Machine-learning estimates, not calculations

| Compound | Method | Remark | Work of separation W_sep [J m-2] |
|---|---|---|---|
| MgB2 (10-11) (P6/mmm)/AlAs (110) (F-43m) | estimated r2SCAN+rVV10 | this method failed a lab check: work of separation | 1.32 |
| ZrAl3 (001) (I4/mmm)/K (100) (Im-3m) | estimated r2SCAN+rVV10 | - | 0.88 |
| BiFeO3 (11-20) (R3c)/Gd2O3 (110) (Ia-3) | estimated r2SCAN+rVV10 | - | 1.85 |
| P63/mmc MnAs(10-10) on Pnma LaGaO3(100) | estimated r2SCAN+rVV10 | this method failed a lab check: work of separation | 1.18 |
| Hf (10-10) (P6_3/mmc)/GaF3 (01-12) (R-3c) | estimated r2SCAN+rVV10 | this method failed a lab check: work of separation | 2.8 |
| Ta (110)/Nb-terminated NbB2 (0001) (aluminium diboride structure) interface | estimated r2SCAN+rVV10 | this method has passed no lab check, and failed one on pairs that react | 5.57 |
| La (001)/TaB (111) (CrB structure) interface | estimated r2SCAN+rVV10 | this method has passed no lab check, and failed one on pairs that react | 2.97 |
| RuAl (110) (Pm-3m)/TiSe2 (0001) (P-3m1) | estimated r2SCAN+rVV10 | - | 1.58 |
| NdHg (110) (Pm-3m)/Er2O2Se (0001) (P-3m1) | estimated r2SCAN+rVV10 | this method failed a lab check: work of separation | 1.6 |
| TlI (111) (Cmcm)/CuGaSe2 (110) (I-42d) | estimated r2SCAN+rVV10 | - | 0.29 |
| Pd (001)/Ta-terminated TaN (0001) (ε-TaN structure) interface | estimated r2SCAN+rVV10 | this method has passed no lab check, and failed one on pairs that react | 5.83 |
| LaGa2 (0001) (P6/mmm)/BaAgP (0001) (P6_3/mmc) | estimated r2SCAN+rVV10 | this method failed a lab check: work of separation | 1.09 |
| Zr3Te (110) (I-4)/LiBr (100) (Fm-3m) | estimated r2SCAN+rVV10 | this method failed a lab check: work of separation | 0.76 |
| NiTiO3 (0001) (R-3)/ZnTe (111)A (F-43m) | estimated r2SCAN+rVV10 | - | 1.1 |
| R3m MoS2(0001) on P63mc CuI(10-10) | estimated r2SCAN+rVV10 | - | 0.24 |
| W (110) (Im-3m)/GaAs (110) (F-43m) | estimated r2SCAN+rVV10 | this method failed a lab check: work of separation | 2.8 |
| CaTiO3 (001) (Pnma)/BaSiN2 (010) (Cmce) | estimated r2SCAN+rVV10 | - | 0.59 |
| ZrRu (100) (Pm-3m)/PdSi (101) (Pnma) | estimated r2SCAN+rVV10 | - | 4.02 |
| P63/mmc Dy(10-10) on Pnma Cs2S(100) | estimated r2SCAN+rVV10 | this method failed a lab check: work of separation | 0.69 |
| Cu6Sn5 (100) (C2/c)/Co (100) (Fm-3m) | estimated r2SCAN+rVV10 | - | 2.97 |
| P63/mmc Ti3Al(0001) on Pm-3m PdCu3(110) | estimated r2SCAN+rVV10 | - | 4.23 |
| AlF3 (10-11) (R-3c)/NaNO3 (0001) (R-3c) | estimated r2SCAN+rVV10 | - | 0.81 |
| Ti6Ge5 (010) (Ibam)/Zr5Te4 (110) (I4/m) | estimated r2SCAN+rVV10 | - | 1.49 |
| Au(111) on MgTiO3(10−14) (ilmenite structure) | estimated r2SCAN+rVV10 | this method failed a lab check: a work of adhesion's change between two substrates | 0.68 |